Rough figures, taken from calculations and perturbed at random.

For reference, the approximate HSE06 Ec − ε(+/-) for a Sn_In-O_i pair in monoclinic GaInO4Zn (P2/m, chemically ordered alloy) (remark: Sn_In–O_i(-1) is lower with its parts further apart) is 0.50 eV.
The table lists the approximate HSE06 Ec − ε(+/-) for a Ti_Hf-V_O pair in orthorhombic HfO2 (Pca2_1) as about 1.7 eV.
Checked the approximate HSE06 Ec − ε(2+/+) for a Ge_Si-Se_Si pair in Si and got 0.81 eV.
System: La on Hf's site in HfO2 (Pca21) (remark: the host may rearrange around La_Hf(+1); the host may rearrange around La_Hf(+2)); functional: approximate HSE06; Ec − ε(2+/+): 5.51 eV.
Within the approximate HSE06 approximation, the Ec − ε(0/2-) for a Si_La-Si_La pair in hexagonal La2O3 (P-3m1) (remark: the host may rearrange around Si_La–Si_La(-2)) takes the value 1.02 eV.
The entry for a Mg_Hf-Sr_Hf pair in orthorhombic HfO2 (Pca2_1) (remark: the host may rearrange around Mg_Hf–Sr_Hf(-2)) records the approximate HSE06 Ec − ε(2-/4-) as 4.35 eV.
Applied to a Mg_Si-K_i pair in low quartz (O2Si), approximate HSE06 gives the Ec − ε(0/-) as about 5.3 eV.
The Ec − ε(0/-) that approximate HSE06 assigns to Hf on Zr's site next to Si on Zr's site in monoclinic ZrO2 (P21/c) is 0.65 eV.
The approximate HSE06 value of the Ec − ε(0/-) for a Cl_O-Mg_Cu pair in cubic Cu2O (Pn-3m) (remark: Cl_O–Mg_Cu(0) can rearrange into a lower defect; Cl_O–Mg_Cu can rearrange into a lower defect) is 0.3 eV.
Density functional theory with approximate HSE06 puts the Ec − ε(0/2-) for a Mg_Zr-Ti_Zr pair in monoclinic O2Zr at about 3.42 eV.
For a Si_Al-V_Al pair in alpha-Al2O3 (remark: Si_Al–v_Al(+3) can rearrange into a lower defect; the host may rearrange around Si_Al–v_Al(+3); Si_Al–v_Al(+2) can rearrange into a lower defect; the host may rearrange around Si_Al–v_Al(+2); Si_Al–v_Al can rearrange into a lower defect), we find the approximate HSE06 Ec − ε(3+/2+) to be about 7.87 eV.
In this work, the Ec − ε(2-/4-) for a C_O-C_O pair in α-Al2O3 (R-3c) (remark: C_O–C_O(-4) may not be converged; a level of C_O–C_O may be missing) at the approximate HSE06 level is 2.3 eV.
